Machine-learning estimates, not calculations

{"formula": "RuAs₂ (010) on an Y₆WO₁₂ (112̄0) substrate", "xc": "ML-r²SCAN+rVV10", "interfacial work of separation [J m⁻²]": 1.11}
{"formula": "LiZn (100) on a Cu (110) substrate", "xc": "ML-r²SCAN+rVV10", "interfacial work of separation [J m⁻²]": 2.55}
{"formula": "hexagonal NbN (101̄0) on a MoSi₂ (110) substrate", "xc": "ML-r²SCAN+rVV10", "interfacial work of separation [J m⁻²]": 2.11}
{"formula": "Y (0001)/fluorite-type CeO₂ (111) interface", "xc": "ML-r²SCAN+rVV10", "remark": "this method failed a lab check: a work of adhesion's change between two substrates", "interfacial work of separation [J m⁻²]": 3.07}
{"formula": "ZrMo₂ (110) on a Si₂N₂O (110) substrate", "xc": "ML-r²SCAN+rVV10", "remark": "this method failed a lab check: work of separation", "interfacial work of separation [J m⁻²]": 2.76}
{"formula": "Ba(110) on WSi2(110) (molybdenum disilicide structure)", "xc": "ML-r²SCAN+rVV10", "remark": "this method has passed no lab check, and failed one on pairs that react", "interfacial work of separation [J m⁻²]": 1.99}
{"formula": "Al (110) on a ZnSiAs₂ (110) substrate", "xc": "ML-r²SCAN+rVV10", "remark": "this method failed a lab check: work of separation", "interfacial work of separation [J m⁻²]": 1.19}
{"formula": "Pm-3m VTc(110) on P63/mcm Ti5Si3(10-10)", "xc": "ML-r²SCAN+rVV10", "interfacial work of separation [J m⁻²]": 5.48}